1. Cr2V2C3 (130) in Cmcm, no. 63: an ML model of the study of adsorption in HSE06 (starting from r2SCAN's structures) H adsorption energy (HSE06) -0.65 eV
2. IrGeO (111) in Fdd2, no. 43: an ML model of the study of adsorption in HSE06+D4 (starting from r2SCAN+rVV10's structures) HSE06+D4 adsorption energy of oxygen 0.89 eV
3. Rh2SbGe3 in Pc, (010) surface: ML-RPBE E_ads(O) from RPBE 0.79 eV
4. Ni8GaVCa3B4 (2-1-12) in P-31m, no. 162: ML-RPBE E_ads(N) from RPBE -1.19 eV
5. Rh3ScP2 (001) in C2/m, no. 12: ML-RPBE E_ads(C) from RPBE 2.44 eV
6. Y2ScNb16Al2Zn3 in P-3m1, (10-10) surface: ML-r2SCAN *NH3 adsorption energy ΔE from r2SCAN -1.27 eV
7. NaHf3Ge4 in Cmmm, (110) surface: an ML model of the study of adsorption in HSE06 (starting from r2SCAN's structures) H adsorption energy (HSE06) -0.40 eV
8. Fe3Te2 (112) in P4/mmm, no. 123: ML-RPBE E_ads(H) from RPBE -0.11 eV
9. Nb4FeS8 (0001) in P6_3/mmc, no. 194: ML-r2SCAN *CO adsorption energy ΔE from r2SCAN -1.32 eV
10. SrCr2O4 in Pnma, (100) surface: an ML model of the study of adsorption in HSE06+D4 (starting from r2SCAN's structures) HSE06+D4 adsorption energy of hydrogen -0.31 eV
11. Ir2Ba3O7 (10-1) in P2/c, no. 13: ML-BEEF-vdW, on RPBE's structures BEEF-vdW sulfur adsorption energy E_ads -0.57 eV
12. Ag3Ir (001) in I4/mmm, no. 139: an ML model of the study of adsorption in HSE06 (starting from r2SCAN's structures) H adsorption energy (HSE06) 0.03 eV
13. La2NSe (001) in P4/nmm, no. 129: an ML model of the study of adsorption in HSE06+D4 (starting from r2SCAN's structures) E_ads of OH (HSE06+D4) -1.68 eV
14. Sc6RuIn3 in C2/m, (20-1) surface: ML-r2SCAN E_ad of S using r²SCAN -3.55 eV
15. Zn2As3Te (11-20) in R3m, no. 160: ML-RPBE E_ads(O) from RPBE 0.76 eV
16. Hf2TiPd3 in Pmm2, (010) surface: ML-r2SCAN E_ad of F using r²SCAN -2.62 eV
17. Mn5Pt in Cmmm, (001) surface: ML-RPBE E_ads(H) from RPBE -0.44 eV
18. Co3La2Ge (132) in Pmm2, no. 25: ML-BEEF-vdW, on RPBE's structures BEEF-vdW hydrogen adsorption energy E_ads -0.69 eV
19. Y2MgGeO6 in R-3, (11-20) surface: an ML model of the study of adsorption in HSE06 (starting from r2SCAN's structures) H adsorption energy (HSE06) 0.13 eV
20. Ni35La6Ca4 (0001) in R-3m, no. 166: an ML model of the study of adsorption in HSE06+D4 (starting from r2SCAN's structures) HSE06+D4 adsorption energy of oxygen -1.08 eV
21. GaPr4Ge3 (011) in Immm, no. 71: ML-RPBE E_ads(S) from RPBE -2.36 eV
22. Al3Nb (0001) in P6_3/mmc, no. 194: ML-RPBE CO adsorption energy (RPBE) -1.53 eV
23. CaMn3O7 in P-1, (011) surface: an ML model of the study of adsorption in HSE06 (starting from r2SCAN's structures) H adsorption energy (HSE06) -1.73 eV
24. YNi2Si2 in I4/mmm, (213) surface: ML-RPBE E_ads(C) from RPBE 2.37 eV
25. KB3Se5 (120) in Pna2_1, no. 33: ML-RPBE E_ads(H) from RPBE 0.50 eV
26. Ni3Te3Ag in P63/m, (30-31) surface: ML-r2SCAN E_ad of O using r²SCAN 1.51 eV
27. CaSc2O4 in Pnma, (001) surface: an ML model of the study of adsorption in HSE06 (starting from r2SCAN's structures) N adsorption energy (HSE06) 2.23 eV
28. LuTiO3 in Pnma, (120) surface: ML-RPBE E_ads(Cl) from RPBE -2.67 eV
29. ZnPdY (130) in Cmcm, no. 63: ML-RPBE E_ads(H) from RPBE -0.29 eV
30. ordered PdSn0.75Ge0.25 (001) in Pm, no. 6: ML-r2SCAN *CO adsorption energy ΔE from r2SCAN -0.59 eV
31. SnSr3O5 (101) in Imma, no. 74: an ML model of the study of adsorption in HSE06 (starting from r2SCAN's structures) H adsorption energy (HSE06) -0.74 eV
32. NbZrO4 (010) in P2/c, no. 13: an ML model of the study of adsorption in HSE06+D4 (starting from r2SCAN's structures) E_ads of OH (HSE06+D4) -1.13 eV